- Au4Sr2SO3 (space group P4_12_12, no. 92): ML-r2SCAN meta-GGA CBM effective mass 0.66 m₀